monoclinic Nb3MoMn8 (space group Cm) | ML-DFT-r2SCAN | log-log slope of magnetic moment versus volume: 1.81
V5Ga6Mn (space group P2/m) | ML-DFT-r2SCAN | log-log slope of magnetic moment versus volume: 1.58
tetragonal Cu2Ni9In (space group P4/mmm) | ML-DFT-r2SCAN | log-log slope of magnetic moment versus volume: 1.12
Na3MoP3O9N (space group P213) | ML-r2SCAN+U | log-log slope of magnetic moment versus volume: 0.00